Q: What does ML-r2SCAN meta-GGA give for monoclinic BaMg₃Co₄ (No. 4)?
A: The shear modulus is 25 GPa.

Q: What does ML-r2SCAN meta-GGA give for cubic Ca₂YHf₅Ni (No. 221)?
A: The shear modulus is 36 GPa.

Task: estimate the ML-r2SCAN meta-GGA result for tetragonal Al₃Zn₂Rh₅ (No. 107).
Answer: shear modulus 101 GPa

Q: What does ML-r2SCAN meta-GGA give for Y4PdGa (Fm-3m)?
A: The shear modulus is 26 GPa.

Task: estimate the ML-r2SCAN meta-GGA result for monoclinic Ba₂Mn₂Te₆Pd₁₁ (No. 12).
Answer: shear modulus 23 GPa

Q: What does ML-r2SCAN meta-GGA give for orthorhombic Mg₂₁Ag₁₅Sn₃Ru (No. 71)?
A: The shear modulus is 28 GPa.

Q: What does ML-r²SCAN+U give for tetragonal SrNiMg₃₀S₃₂ (No. 123)?
A: The shear modulus is 57 GPa.

Task: estimate the ML-r2SCAN meta-GGA result for cubic BaCa₇Hg₁₃ (No. 221).
Answer: shear modulus 17 GPa